Estimated by a model fitted to DFT

fcc Rh(100) on a tetragonal Sr2ZnN2(001) substrate / surrogate r²SCAN+rVV10 (remark: this method failed a lab check: work of separation) / work of separation 1.95 J m⁻²
cubic LaSn3(100) on a rhombohedral BaSnF6(10-10) substrate / surrogate r²SCAN+rVV10 (remark: this method failed a lab check: work of separation) / work of separation 1.59 J m⁻²